Estimated by a model fitted to DFT

3C-SiC, Cl on C's site next to interstitial H / ML-HSE06 / binding energy of the neutral pair: 2.45 eV
sapphire (Al2O3), single C atom replacing Al in the first coordination shell of Te occupying one O site / estimated HSE06 / energy lowering upon pairing, C_Al(+1) + Te_O(0) → C_Al–Te_O(+1): 2.43 eV
monoclinic ZrO2 (P21/c), O vacancy with a single Be interstitial as its nearest neighbour / ML-estimated HSE06 / charge-conserving binding energy for v_O(0) + Be_i(+2) → v_O–Be_i(+2): 1.29 eV
2H-MoS2 (P63/mmc), Mg at a site normally held by Mo paired with Ag at a site normally held by Mo at nearest-neighbour distance / ML-HSE06 / energy gain upon Ag_Mo(0) + Mg_Mo(-1) → Ag_Mo–Mg_Mo(-1): 1.14 eV